Estimated by a model fitted to DFT

face-centered cubic Ac(111)/tetragonal V₈N(100) interface; ML-estimated r2SCAN+rVV10; W_sep 2.7 J/m²
Rh(111) on Ti-ended Ti5Si3(0001) (Mn5Si3 structure); ML-estimated r2SCAN+rVV10 (remark: this method has passed no lab check, and failed one on pairs that react); W_sep 5.3 J/m²
P4/nmm HfSiS(001) on Fm-3m NbN(100); ML-estimated r2SCAN+rVV10; W_sep 1.1 J/m²
C2/m TaAs2(20-1) on I-42d AgInS2(110); ML-estimated r2SCAN+rVV10 (remark: this method failed a lab check: work of separation); W_sep 1 J/m²
Fm-3m ZrC(100) on Pm-3m CsAu(110); ML-estimated r2SCAN+rVV10 (remark: this method failed a lab check: work of separation); W_sep 0.7 J/m²
hexagonal TaS₂(0001)/cubic Pd₃Sn(100) interface; ML-estimated r2SCAN+rVV10; W_sep 1.9 J/m²
hexagonal Ta₅N₆(0001)/cubic ZnTe(100) interface; ML-estimated r2SCAN+rVV10 (remark: this method failed a lab check: work of separation); W_sep 2 J/m²
P21/m MoTe2(001) on R-3m Ti5Al2C3(0001); ML-estimated r2SCAN+rVV10; W_sep 2.3 J/m²
tetragonal FePt(001)/CsCl-type TiTc(100) interface; ML-estimated r2SCAN+rVV10; W_sep 5 J/m²
Mg(0001)/rutile-structured SiO₂(100) stack; ML-estimated r2SCAN+rVV10 (remark: this method failed a lab check: a work of adhesion's change between two substrates); W_sep 0.5 J/m²
Fm-3m Pt(111) on Im-3m V(110); ML-estimated r2SCAN+rVV10; W_sep 6.7 J/m²
cubic LaB₆(111)/β-Co(111) interface; ML-estimated r2SCAN+rVV10; W_sep 2.9 J/m²
hexagonal Si₃N₄(101̄0)/hexagonal AgCoO₂(0001) interface; ML-estimated r2SCAN+rVV10; W_sep 1.8 J/m²
orthorhombic VB(010)/B1 MgO(100) interface; ML-estimated r2SCAN+rVV10 (remark: this method failed a lab check: work of separation); W_sep 3.1 J/m²
rhombohedral IrF₃(101̄1)/SiO₂(001) [I4̄2d] interface; ML-estimated r2SCAN+rVV10; W_sep 1.6 J/m²
orthorhombic IrGe(001)/orthorhombic Pd₃Te₂(010) interface; ML-estimated r2SCAN+rVV10; W_sep 2.1 J/m²